Within ML-r²SCAN, Cs5Ta2Np3O10F10 (space group Pc) (remark: without LO-TO splitting) is found to have a highest-frequency Γ mode without LO–TO splitting of 889 cm-1.